# Learned estimates of DFT results

We ran ML-HSE06 + spin-orbit coupling on In0.1875Al0.0625Ga0.75As/Al0.625Ga0.375As0.625P0.375, pseudomorphic on GaAs(001) (remark: this method failed a lab check) and found that its band offset CBM(Al0.625Ga0.375As0.625P0.375) − CBM(In0.1875Al0.0625Ga0.75As) is 0.25 eV.

We ran ML-HSE06 + spin-orbit coupling on Ga0.125In0.875As/In0.125Ga0.875As0.5625Sb0.4375, pseudomorphic on In0.9625Ga0.0375P(001) (remark: this method failed a lab check) and found that its band offset CBM(In0.125Ga0.875As0.5625Sb0.4375) − CBM(In0.875Ga0.125As) is 0.53 eV.